Surrogate-model predictions for possibly hypothetical materials (not calculations).

Crystal  Space group  Method  ΘD from the first moment of the phonon DOS [K]
GaAl4As5  Cmme  ML-r2SCAN+rVV10  434
Sc₆CoGe₂S₁₄  P1  ML-r2SCAN  435
MgCl2  Pbcn  ML-r2SCAN+rVV10  378
YI₂(SO₄)₄  C2/m  ML-r2SCAN  902
C17H20Br2O  P21  ML-r2SCAN  2153
TiCo₄Al₈  I4/mmm  ML-r2SCAN  509
La₂Se₂S  Cmcm  ML-r2SCAN  260
Rb₂TeP₂  Cmc2₁  ML-r2SCAN+rVV10  272
CaMg₂BiN  P4/mmm  ML-r2SCAN  426
SrGeSF  R3̄m  ML-r2SCAN  357
YBi2FeO6  R3  ML-r2SCAN+U  540
La2BScO7  Ibca  ML-r2SCAN  738
CaPtSc₂  Cmcm  ML-r2SCAN  279
La₃AmIO₈  P4/nmm  ML-r2SCAN+rVV10  531
Lu₃Cu₂FeO₇  P3m1  ML-r2SCAN+U  585
Mg2CrTe4  I-42m  ML-r2SCAN+rVV10  271
Ga₅O₃N₃  Pmm2  ML-r2SCAN  780
mullite-type NdMn₂O₅  -  ML-r2SCAN+U  730
BaRa₃Na₆Ag₂H₃₂  P2₁  ML-r2SCAN  1495
In₆Ni₅Rh₃Se₂₀  C2/m  ML-r2SCAN  289
Sr₂MgTe₃  P3̄m1  ML-r2SCAN+rVV10  206
CaGdSb  I4/mmm  ML-r2SCAN  220
Cs₄La₄SeS₄O₃  P1̄  ML-r2SCAN+rVV10  307
Na₆(SO₄)₂BrF  Fm3̄m  ML-r2SCAN  726
Mn₃Ga₂N  P4₁32  ML-r2SCAN  441
Sr₃Fe₂O₅  Cmmm  ML-r2SCAN+U  503
Ti₂MoC₃  Immm  ML-r2SCAN  807
CaCrTeS6  P21/c  ML-r2SCAN  403
RaY₂O₄  Cmcm  ML-r2SCAN  512
Rb₃MnH₅  I4/mcm  ML-r2SCAN  823
La₂CrO₆  C2/c  ML-r2SCAN  669
Mg(H₂SO₄)₂(HSO₄)₂  P1̄  ML-r2SCAN+rVV10  1485